Estimates, from a fitted model

# ML-estimated heat of formation [eV per atom]; ML-estimated thermal expansion coefficient α [10⁻⁶/K]
Nb3.07Pt0.93 | -0.39 7.0
Yb3Si4 | -0.67 13
BaSr2Fe2Se6 | -1.4 14
CaIn3 | -0.41 22
ZrSi3 | -0.56 10
NbMg2 | 0.02 14
CaW0.95Mo0.05O4 | -2.8 13
GeWO4 | -2.0 5.4